Estimated by a model fitted to DFT

α-quartz SiO2, P_O-O_i complex by ML-predicted HSE06 (remark: shallow levels aren't counted) -> +2/+1 thermodynamic level (from VBM) 1.05 eV
4H-SiC, C interstitial and Li at an interstitial site on neighbouring sites by ML-HSE06 (remark: shallow levels aren't counted) -> 0/-1 ionization level above the VBM 2.01 eV